# Approximate values from a learned model for materials that may not exist (not calculations)

## cubic Ir (111)/orthorhombic FeSe2 (010) junction
ML-r²SCAN+rVV10 results
remark: this method failed a lab check
interfacial work of separation: 2.3 J m⁻²

## orthorhombic CaAg (001)/rhombohedral MgAl2Se4 (0001) junction
ML-r²SCAN+rVV10 results
remark: this method failed a lab check
interfacial work of separation: 0.4 J m⁻²